{"formula": "HfNiLa2O6 (101) surface", "sg": "P21/c", "xc": "ML-RPBE", "carbon adsorption energy calculated with the RPBE functional [eV]": 4.1}
{"formula": "IrNi3Si4 (001) surface", "sg": "Pm", "xc": "an ML model of the study of adsorption in HSE06 (starting from r2SCAN's structures)", "DFT-HSE06 adsorption energy of atomic oxygen [eV]": -0.3}